Neural-network predictions (not first-principles results):

When the In0.1875Al0.1875Ga0.625N–In0.0625Ga0.9375N heterointerface (substrate: GaN(0001)) is calculated with ML-HSE06 + SOC, the estimated band gap of In0.0625Ga0.9375N is 2.97 eV. When PdCu4AuSb [I4/mmm] is calculated with ML-r2SCAN, the minimum unscreened plasma frequency is 5.44 eV. When Ir2SiAs2Te [P2_1] is calculated with ML-HSEsol, the volume per atom is 17.8 A^3/atom. We ran ML-r2SCAN on the Ca2VN3(010) surface [C2/c] (from the bulk band edges) and found that its electron affinity χ is 0.84 eV. When CoRhAg [C2/m] is calculated with ML-r2SCAN, the lightness in the CIE L*a*b* color space is 84.7. When Hf3GaN [Pm-3m] is calculated with ML-r2SCAN, the imaginary part of the interband dielectric function at 1 eV is 32.0. We ran ML-r2SCAN+rVV10 on As24H31KN4O16 [P-1] and found that its VB1–VB2 splitting is 0.077 eV. We ran ML-r2SCAN + SOC on Te16H39LiO6In3 [R3] and found that its r2SCAN gap with SOC is 0.62 eV. We ran ML-r2SCAN on YRu2Zn2C [P3] and found that its θD is 400 K. When V9Bi2AuO27 [C2/c] is calculated with ML-r2SCAN, the largest ωLO among the polar modes is 1047 cm⁻¹. We ran ML-r2SCAN on Mg15In [P-6m2] and found that its plasmonic FOM (−Re ε/Im ε) at 633 nm is 3.21. We ran ML-r2SCAN+U on MgNiSnO4 [Imma] and found that its speed of sound (transverse waves) is 3.57 km/s. When Sn(100) on Sb2O3(100) (valentinite structure) is calculated with ML-r2SCAN+rVV10 (remark: this method failed a lab check), the wetting angle θ is 125 deg. When FePd(100) (P4/mmm)/NiSb(10-10) (P6_3/mmc) is calculated with ML-r2SCAN+rVV10, the ΔΦ (FePd relative to NiSb) is -0.55 eV. We ran ML-r2SCAN on HfTcRhIr [F-43m] and found that its formation enthalpy with spin-orbit coupling is -0.59 eV per atom. When TbErCr6Fe6Ge12 [P4mm] is calculated with ML-r2SCAN (remark: 4f moments left out), the logarithmic derivative of the magnetic moment with respect to volume is 1.38.